Estimates, from a fitted model

Columns: ML-estimated Debye temperature [K]; ML-estimated bulk modulus [gigapascals]; ML-estimated Young's modulus [GPa]
PdPTe: 236 76 94
Mn2Co: 437 130 210
Li3Cd2SbS6: 262 40 41.2
V0.1Ru1.9: 524 310 449
YScSi: 399 77 132
Cr1.61Fe0.39GeC: 489 180 221
HgNi3N (No. 221): 275 170 157
Mg2P0.72Ir5B1.96Ga0.04: 342 250 273